Estimates for ideal, clean interfaces

When orthorhombic potassium triselenide (100) covered by face-centered cubic rhodium(110) is calculated with estimated r2SCAN+rVV10 (remark: this method failed a lab check: work of separation), the work per unit area to separate the interface into two free surfaces is 2.62 J m-2.
We ran estimated r2SCAN+rVV10 on cubic Sr₃SnO(100) covered by cubic MgAu(100) and found that its work per unit area to separate the interface into two free surfaces is 1.74 J m-2.
When aluminum(001)/rutile-structured tin dioxide (110) is calculated with estimated r2SCAN+rVV10 (remark: this method failed a lab check: a work of adhesion's change between two substrates), the reversible work per unit area to separate the interface into two free surfaces is 2.02 J m-2.
When P63/mmc MoTe2(0001) on P21/c NdPO4(001) is calculated with estimated r2SCAN+rVV10, the work per unit area to separate the interface into two free surfaces is 0.29 J m-2.
When cubic YbHg(100) covered by cubic LaZn(100) is calculated with estimated r2SCAN+rVV10, the work per unit area to separate the interface into two free surfaces is 2.49 J m-2.
When ruthenium aluminide (110)/anti-anatase-structured dimolybdenum nitride (100) is calculated with estimated r2SCAN+rVV10 (remark: this method has passed no lab check, and failed one on pairs that react), the reversible work per unit area to separate the interface into two free surfaces is 3.83 J m-2.
We ran estimated r2SCAN+rVV10 on Ce(001) on BeO(10−10) (wurtzite structure) (remark: this method failed a lab check: a work of adhesion's change between two substrates) and found that its reversible work per unit area to separate the interface into two free surfaces is 0.89 J m-2.
We ran estimated r2SCAN+rVV10 on scandium(0001)/zirconia(001) (tetragonal zirconia type) (remark: this method failed a lab check: a work of adhesion's change between two substrates) and found that its reversible work per unit area to separate the interface into two free surfaces is 2.62 J m-2.
We ran estimated r2SCAN+rVV10 on trigonal magnesium chloride (0001) covered by rhombohedral boron(10-11) and found that its work per unit area to separate the interface into two free surfaces is 0.28 J m-2.
We ran estimated r2SCAN+rVV10 on trigonal SrMg₂N₂(0001) covered by trigonal silicon ditelluride (01-11) (remark: this method failed a lab check: work of separation) and found that its work per unit area to separate the interface into two free surfaces is 0.6 J m-2.
We ran estimated r2SCAN+rVV10 on cubic lithium selenide (111) covered by cubic indium phosphide (111)B and found that its work per unit area to separate the interface into two free surfaces is 0.69 J m-2.
We ran estimated r2SCAN+rVV10 on Fd-3m YIr2(111) on Pm-3m ThTe(111) and found that its work per unit area to separate the interface into two free surfaces is 4.61 J m-2.